| Crystal | Space group | System | Method | Energy to exchange two nearby atoms [eV] |
|---|---|---|---|---|
| antifluorite dimagnesium silicide | - | paired Si-on-Mg and Mg-on-Si antisites, charge: 0 | ML-r²SCAN | 3.63 |
| monoclinic Zr4Zn2In | Cc | paired Zr-on-In and In-on-Zr antisites, charge: 0 | ML-r²SCAN | 1.12 |
| monoclinic Ta3AgSi | P21/m | paired Ag-on-Si and Si-on-Ag antisites, charge: 0 | ML-r²SCAN | 1.09 |
| IrSi | P213 | Ir and Si on each other's sites, charge: 0 | ML-r²SCAN | 3.44 |
| Mn2ZnGeS4 | Pmn21 | Mn and Zn on each other's sites, charge: 0 | ML-r²SCAN | 0.05 |
| orthorhombic PdPtSi | Pnma | paired Pd-on-Pt and Pt-on-Pd antisites, charge: 0 | ML-r²SCAN | 0.48 |
| Fe2Pt9Zn | P4/mmm | Zn and Fe on each other's sites, charge: 0 | ML-r²SCAN | -0.03 |
| rhombohedral NaTcO2 | R-3m | paired Na-on-O and O-on-Na antisites, charge: 0 | ML-r²SCAN | 5.92 |
| orthorhombic ScRhSi | Pnma | paired Rh-on-Sc and Sc-on-Rh antisites, charge: 0 | ML-r²SCAN | 3.23 |
| Rh3Ga2 | Cmcm | Ga and Rh on each other's sites, charge: 0 | ML-r²SCAN | 1.51 |
| tetragonal holmium oxide chloride (HoOCl) | P4/nmm | paired Cl-on-O and O-on-Cl antisites, charge: 0 | ML-r²SCAN | 4.83 |
| rhombohedral Mg2Ni3Ir | R-3m | paired Ni-on-Ir and Ir-on-Ni antisites, charge: 0 | ML-r²SCAN | 0.09 |
| cubic Y3BiS6 | Ia-3 | paired Bi-on-S and S-on-Bi antisites, charge: 0 | ML-r2SCAN+rVV10 | 3.79 |
| orthorhombic Sc3Sn | Pmmn | paired Sc-on-Sn and Sn-on-Sc antisites, charge: 0 | ML-r²SCAN | 1.92 |
| orthorhombic TaPt3 | Pmmn | paired Pt-on-Ta and Ta-on-Pt antisites, charge: 0 | ML-r²SCAN | 2.45 |
| RhPd15B8 | Cmcm | Rh and Pd on each other's sites, charge: 0 | ML-r²SCAN | 0.36 |
| Y8Ga4Si9Ge3Pd16 | P-4m2 | Ga and Si on each other's sites, charge: 0 | ML-r²SCAN | -0.12 |
| triclinic CoCu7Sn8 | P-1 | paired Co-on-Cu and Cu-on-Co antisites, charge: 0 | ML-r²SCAN | 0.13 |
| orthorhombic MnCo2B | Amm2 | paired Mn-on-B and B-on-Mn antisites, charge: 0 | ML-r²SCAN | 2.04 |
| hexagonal Zr5CuGe3 | P63/mcm | paired Ge-on-Cu and Cu-on-Ge antisites, charge: 0 | ML-r²SCAN | 1.11 |
| hexagonal Sc3WGa3B2 | P-62m | paired Ga-on-B and B-on-Ga antisites, charge: 0 | ML-r²SCAN | 1.68 |
| CuSc3O5 | C2/m | Sc and Cu on each other's sites, charge: 0 | ML-r²SCAN | 2.44 |
| cubic hafnium(III) nitride (HfN) | Fm-3m | paired N-on-Hf and Hf-on-N antisites, charge: 0 | ML-r²SCAN | 12.75 |
| Ca6Ge2BiS3 | I-4m2 | Ge and Ca on each other's sites, charge: 0 | ML-r2SCAN+rVV10 | 3.81 |
| monoclinic C9H5BrO2 | P21 | paired C-on-Br and Br-on-C antisites, charge: 0 | ML-r²SCAN | 3.06 |
| monoclinic K2Pd2Sn | C2/m | paired Pd-on-K and K-on-Pd antisites, charge: 0 | ML-r²SCAN | 1.86 |
| orthorhombic BiInTe | Pnma | paired Bi-on-Te and Te-on-Bi antisites, charge: 0 | ML-r2SCAN+rVV10 | 0.58 |
| rhombohedral GeSbTe3 | R-3 | paired Ge-on-Sb and Sb-on-Ge antisites, charge: 0 | ML-r2SCAN+rVV10 | 0.92 |
| tetragonal Cs4VSe4 | I41/acd | paired Cs-on-V and V-on-Cs antisites, charge: 0 | ML-r2SCAN+rVV10 | 3.36 |
| tetragonal FeRh2Pt9 | P4/mmm | paired Rh-on-Pt and Pt-on-Rh antisites, charge: 0 | ML-r²SCAN | 0.02 |
| rhombohedral magnesium titanium trioxide (MgTiO3) | R-3 | paired Ti-on-Mg and Mg-on-Ti antisites, charge: 0 | ML-r²SCAN | 1.50 |
| triclinic Bi4Mg(P2O7)4 | P1 | paired Bi-on-P and P-on-Bi antisites, charge: 0 | ML-r²SCAN | 2.42 |